Predictions of a model fitted to DFT:

ML-r2SCAN run on ScPdAuIn [F-43m] finished: longitudinal sound velocity = 4.00 km/s